Machine-learning estimates, not calculations

We ran ML-predicted r2SCAN on Te_O–V_O pair [+2] in HfO2 (monoclinic) and found that its activation energy for migration is 2.96 eV.